A fitted model's guesses for real and hypothetical materials (not simulated directly)

Compound; Symmetry; Case; Functional; Remark; Result
Cd(0001) on top of pseudobrookite-structured Ta3N5(110); -; -; ML-r2SCAN+rVV10; this method failed a lab check; work of separation (WoS) 0.75 J m-2
Ti10Fe3Sb6PdN4; Cmc21; -; ML-r2SCAN, quasi-harmonic to first order; -; average linear CTE at 300 K (r2SCAN) 9.3 ppm/°C
CsFeTe2; C2/c; -; ML-r2SCAN+rVV10; -; modulus of rigidity (G) 7.4 GPa
amorphous Si69Al26Mg5 oxide; -; -; ML-r²SCAN; a learned potential made the glass; energy of formation (E_form) -2.95 eV/atom
Mo3HSF23; P42mc; -; ML-r²SCAN; -; K0 10.2 GPa
Re3SiGe2Sb3; P4/nmm; for T = 300 K; ML-r²SCAN; -; lattice thermal conductivity without isotope scattering 10.6 W/(m K)
Amm2 KNbO3(010) on Fd-3m Y2Ti2O7(100); -; -; ML-r2SCAN+rVV10 with HSE06 band edges; -; valence-band edge of the film above that of the substrate -0.04 eV
FeSn3Ti2; R-3m; pair of Fe_Sn and Sn_Fe antisite defects, charge: 0; ML-r²SCAN; -; antisite pair formation energy (nearby sites) 1.40 eV
NiSr3Sb2O9; P6_3/mmc; -; ML-r2SCAN+U; -; formation energy per atom -2.33 eV/atom
Al4Pt4Pd5; I4/m; (310)-oriented surface; ML-r²SCAN; -; work function φ 4.86 eV
C11H11Br3O4; P-1; -; ML-r2SCAN+rVV10; -; electron band mass 6.3 m_0
zinc germanium diphosphide; I-42d; point defect N_P; an ML model of the study of a defect (r2SCAN, against HSE06's band edges); further charges may be stable; defect formation enthalpy at mid-gap EF under the growth conditions most favourable to the defect 1.61 eV
non-crystalline Si0.84Ga0.16O1.92; -; -; ML-r2SCAN+rVV10; a learned potential made the glass; mass per unit volume 2.50 g cm⁻³
I41/amd ScPO4(110) on P-421m AgYTe2(100); -; -; ML-r2SCAN+rVV10; this method failed a lab check; work of interfacial separation 0.38 J m-2
NaBr(100) [Fm-3m]/SrN6(011) [Fddd] heterostructure; -; -; ML-r2SCAN+rVV10 with HSE06 band edges; -; valence-band edge of the film above that of the substrate -0.02 eV
Mo(110) on CaMoO4(001) (scheelite structure); -; -; ML-r2SCAN+rVV10 with HSE06 band edges; -; Schottky barrier to the conduction band 0.64 eV
crystalline Pb3Zr on a-HfO2; -; -; ML-r²SCAN; "a learned potential made the glass; this method failed a lab check"; effective metal work function 3.77 eV
La2Cu3Sn6; Cmcm; (100) surface; ML-RPBE; -; DFT (RPBE) adsorption energy for O* -1.00 eV
non-crystalline Zr0.57Si0.25Al0.12Hf0.06O1.94; -; -; ML-r2SCAN+rVV10; a learned potential made the glass; mass per unit volume 4.69 g cm⁻³
Cu2PdTi2; P4/nmm; -; ML-r²SCAN; -; modulus of rigidity (G) 62 GPa
Ni2SrGeSi; I4mm; -; ML-r²SCAN; -; K0 80 GPa
HgBaPF; P4/nmm; -; ML-r²SCAN; -; ε_inf 7.77
amorphous Fe67B13In20; -; -; ML-r²SCAN; a learned potential made the glass; mass per unit volume 7.60 g cm⁻³
Zr2SbSe2; R-3m; (10-14) surface; an ML model of the study of adsorption in HSE06+D4 (starting from r2SCAN+rVV10's structures); -; S* adsorption energy ΔE_ads (hybrid DFT, HSE06+D4) -1.01 eV
Sc5Ir4Sn; P4/mmm; -; ML-r²SCAN; -; K0 138 GPa
gadolinium digermanate; Fd-3m; -; ML-HSEsol; -; predicted band gap 4.97 eV
zirconium in titanium at 800 K; -; -; ML-r²SCAN; -; grain boundary segregation free energy -0.16 eV
Rh5As2; P63cm; -; ML-r2SCAN+rVV10; -; formation energy per atom -0.33 eV/atom
Nb3Sb2Te5; I-43m; point defect F_Te; ML-r2SCAN with HSE06 band edges; further charges may be stable; E(+/0) - E_VBM 0.73 eV
SnBO3; C2/c; -; ML-r2SCAN+U; -; hole eff. mass 2.41 m_0
Lu3Sr2Na3Se6S6; P-4; (110)-oriented surface; ML-r2SCAN+rVV10; -; specific surface energy 0.57 J m-2
HgCu2GeSeS3; Cm; point defect Al_Ge; ML-r2SCAN with HSE06 band edges; further charges may be stable; E(0/-) - E_VBM 0.02 eV